Estimates, from a fitted model

Columns: ML-estimated volume per atom [Å³]; ML-estimated enthalpy of formation [eV/atom]
Eu2SnN3 (europium tin nitride) (space group Cmce, no. 64): 15.4 -0.98
CeSbS2O2: 19.4 -2.01
Ba4AgCuO6 (barium silver copper oxide): 17.7 -2.17
intermetallic Rb4Cu7Sn2: 27 -0.07
Zr2P7Ru12: 13.7 -0.73
GeSiSe3 (space group P-31m, no. 162): 25 -0.43
SrV2As2O9 (space group Pnma, no. 62): 13.5 -2.25
Mg0.3Co0.7FeBO4: 9.6 -2.10
ErGeCu: 18.3 -0.67
LuH6Ir3O9: 9.0 -1.30
intermetallic Ga3In: 21 -0.04
ScAgBr4 (scandium silver bromide): 29 -1.47
KLi2AsO4 (space group Pnma, no. 62): 12.9 -2.14
BaCr2VO13 (barium chromium vanadium oxide): 16.4 -1.65
Er3Co29Si4P10: 11.9 -0.64
Ta0.5HfN0.5O: 12.4 -2.49